Surrogate-model predictions

compound & case & functional & energy gain upon Be_Hf(-2) + Ti_Hf(-1) → Be_Hf–Ti_Hf(-3) [eV] \\
\hline
m-HfO2 & complex of Ti at a site normally held by Hf and Be substituting for Hf at nearest-neighbour separation & ML-estimated HSE06 & -0.2 \\